compound	symmetry	case	functional	remark	result
Ta2Se–ML GaS interface	-	-	ML-r2SCAN+rVV10	-	unrelaxed work of separation 0.28 J/m²
YGa on CdZnTe2(001)	-	-	ML-r2SCAN with HSE06 band edges	this method failed a lab check	electron barrier 0.43 eV
glassy Te0.55Sb0.31Se0.14	-	-	ML-r2SCAN+D3	a learned potential made the glass	estimated gap without tail states 0.95 eV
ZnGa4As4S	#160	oxygen-on-arsenic substitution, optimal growth conditions for forming the defect	ML-r2SCAN with HSE06 band edges	further charges may be stable	formation energy with Fermi level in mid gap 1.96 eV
In8Cu7NiO16	#139	(001) facet	ML-DFT-r2SCAN	-	work function 4.74 eV
crystalline MoCoC2/a-HfO2 stack, with 7 O/nm² at the interface	-	-	ML-DFT-r2SCAN	a learned potential made the glass	unrelaxed work of separation 2.62 J/m²
GdSc4Ir3O16	#40	-	ML-DFT-r2SCAN	-	electronic permittivity by r2SCAN 9.3
Si5As6O25	#2	neutral missing oxygen atom, O-rich	ML-DFT-HSE06	-	formation energy 1.76 eV
NdFe12B6	R-3m	(10-11) surface	ML-DFT-PBEsol	-	work function 3.86 eV
Cs2NpIr3O12	#166	-	ML-DFT-r2SCAN	-	plasma frequency 1.64 eV
TaNb3I8O4	#2	-	ML-DFT-r2SCAN	-	hole mass 3.7 m_e
CdRu on amorphous SiO2	-	-	ML-DFT-r2SCAN	a learned potential made the glass	unrelaxed work of separation 0.20 J/m²
Sc4SiTe2S	P2/m	-	ML-r2SCAN+rVV10	-	estimated band gap 0.00 eV
Ba4MgSi2N6	#70	iron-on-silicon substitution, optimal growth conditions for forming the defect	ML-r2SCAN with HSE06 band edges	further charges may be stable	formation energy with Fermi level in mid gap 1.06 eV
antiferroelectric Pb2MgWO6	-	missing oxygen atom	ML-r2SCAN with HSE06 band edges	further charges may be stable	transition level above valence band (+1/0) 2.91 eV
Mn2SiO6	P42/mnm	(110) surface	ML-r2SCAN+U	-	ionization potential 7.61 eV
I4/mmm NbPd3(112) on Fm-3m NaH(100)	-	-	ML-r2SCAN+rVV10 with HSE06 band edges	this method failed a lab check	electron barrier 1.18 eV
In0.4375Al0.5625As0.25P0.75/In0.25Al0.75As on InP(001)	-	-	ML-HSE06 + SOC	this method failed a lab check	hole barrier from the first layer into the second -0.15 eV
K2Li2CdBr6	#12	-	ML-r2SCAN+rVV10	-	hole mass 2.36 m_e
glassy Nb0.45Zr0.42Ti0.13Ox	-	-	ML-r2SCAN with HSE06's shift	a learned potential made the glass; this method failed a lab check	estimated Tauc gap 4.25 eV
Co4Zn3Ge	#47	cobalt hopping between interstitial positions, path: the easiest	ML-r2SCAN on a learned potential's paths	-	migration barrier 0.40 eV
SrReN3	#15	-	ML-r2SCAN, averaged at 300 K, over all directions	-	mean hole mass 4.2 mₑ
SmPO4	#141	-	ML-DFT-r2SCAN	-	static dielectric constant 8.6
AgCuHgWSe4	#82	nitrogen-on-selenium substitution	ML-r2SCAN with HSE06 band edges	further charges may be stable	transition level above valence band (0/-1) 0.07 eV